formula & functional & estimated E_gap [eV] \\
\hline
tetragonal CuRh₂O₄ & ML-r2SCAN+U+rVV10 & 0.11 \\